According to ML-r2SCAN, Fe3Ir3B2 (space group No. 160) has a bulk resistivity × electron mean free path of 17.2 ×10⁻¹⁶ Ω m².
According to ML-r2SCAN, Zr3Ti2C6 (space group No. 44) has a bulk resistivity × electron mean free path of 23.9 ×10⁻¹⁶ Ω m².